# Properties predicted by machine learning for materials that may not exist (not calculations)

| Compound | Symmetry | Case | Functional | Remark | Transition level above valence band (+1/0) [eV] |
|---|---|---|---|---|---|
| Ag2ScBS4 | I-4 | S on B's site | ML-HSE06 | further charges may be stable | 0.7 |